- K3RbTl4Fe4O8 (No. 11): ML-r²SCAN+U energy of formation -1.3 eV/atom
- Te4Mn3AlSi4B12 (No. 21): ML-DFT-r2SCAN energy of formation -0.2 eV/atom
- CsThNbTl4Se6 (No. 148): ML-r²SCAN+rVV10 energy of formation -1.0 eV/atom
- Ag2NaYF6 (No. 225): ML-DFT-r2SCAN energy of formation -2.8 eV/atom
- GeN (No. 36): ML-DFT-HSE06 energy of formation 0.1 eV/atom
- Mn9Ni12Sn2Ge (No. 147): ML-DFT-r2SCAN energy of formation -0.2 eV/atom
- La7AlZn2RhPb2 (No. 107): ML-DFT-r2SCAN energy of formation -0.5 eV/atom
- Be2B7N7Se2 (R3m): ML-DFT-r2SCAN energy of formation -1.2 eV/atom
- Ta3C3Sb (No. 139): ML-DFT-r2SCAN energy of formation -0.4 eV/atom
- Y3Ni7As4 (No. 12): ML-DFT-r2SCAN energy of formation -0.8 eV/atom
- Cr6Sb8W9O49 (No. 2): ML-r²SCAN+U energy of formation -2.0 eV/atom
- DyYAg6 (P4/mmm): ML-DFT-r2SCAN energy of formation -0.2 eV/atom